compound & symmetry & theory & modulus of rigidity (G) [GPa] \\
\hline
PdPtIn2 & Fm-3m & ML-r²SCAN+rVV10 & 30.2 \\
CuZnO₂ & C2/m, no. 12 & ML-r2SCAN meta-GGA & 50 \\
PaGe₂Au & Fm-3m, no. 225 & ML-r2SCAN meta-GGA & 38.7 \\
Sc₃In₂GaNiMo₃ & P3m1, no. 156 & ML-r2SCAN meta-GGA & 58 \\
Zn15SnTe16 & I-43m & ML-r²SCAN+rVV10 & 21.8 \\
CoZrSbO₆ & P4₂nm, no. 102 & ML-r²SCAN+U & 93 \\
CaLaMg₄Ir₂ & Amm2, no. 38 & ML-r2SCAN meta-GGA & 27.8 \\
La₂Y₂Si₃Ni₈Ge₉ & Amm2, no. 38 & ML-r2SCAN meta-GGA & 65 \\
Ca16CoSi31 & C2 & ML-r2SCAN meta-GGA & 43.5 \\
Sr₃NiAu & C2/m, no. 12 & ML-r2SCAN meta-GGA & 11.3 \\
Al5Mo2C5 & I4/mmm & ML-r2SCAN meta-GGA & 129 \\
Hf₃Ni₂MgZn₃ & P-62m, no. 189 & ML-r2SCAN meta-GGA & 54 \\
ZnNiSi₂O₆ & C2/c, no. 15 & ML-r²SCAN+rVV10 & 65 \\
Ti3Zn2Te4O13 & P21/c & ML-r2SCAN meta-GGA & 30.2 \\
Ga₂AlAsSe₃ & Cm, no. 8 & ML-r2SCAN meta-GGA & 27.7 \\
RbKC2 & Pnma & ML-r2SCAN meta-GGA & 8.2 \\
Cs₄Te₃S₃ & P1, no. 1 & ML-r2SCAN meta-GGA & 6.4 \\
Ra₃Mn₄Cd₂Sn₄ & I4/mmm, no. 139 & ML-r2SCAN meta-GGA & 23.6 \\
Lu3AlSi3 & Imm2 & ML-r2SCAN meta-GGA & 70 \\
CaSnAs₂P₄Au₇ & P2₁/m, no. 11 & ML-r2SCAN meta-GGA & 26.3 \\
SrPt₄Ga₂ & P4₂/mnm, no. 136 & ML-r2SCAN meta-GGA & 50 \\
Ca₆Sc₃Bi₃O₁₆ & Pmn2₁, no. 31 & ML-r²SCAN+rVV10 & 60 \\
Be5Si2Te4 & Pnma & ML-r²SCAN+rVV10 & 43.9 \\
ScTa₆V₆Mo & R3, no. 146 & ML-r2SCAN meta-GGA & 45.1 \\
Co13Ni3 & Amm2 & ML-r2SCAN meta-GGA & 95 \\
Mg₄Cd₈I₃N₄Cl₉ & P31c, no. 159 & ML-r²SCAN+rVV10 & 15.3 \\
MnB₂O₄ & P2₁, no. 4 & ML-r2SCAN meta-GGA & 97 \\
Zr13C3N12 & P-3m1 & ML-r2SCAN meta-GGA & 152 \\
Sr2Zn5Ge3 & Ibam & ML-DFT-LDA & 41.4 \\
Mg₆PdPt & R-3m, no. 166 & ML-r2SCAN meta-GGA & 28.3 \\
Sc₃Zn₃Al₂ & Cmcm, no. 63 & ML-r2SCAN meta-GGA & 51 \\
PdTiTeO₆ & P-31c, no. 163 & ML-r2SCAN meta-GGA & 62 \\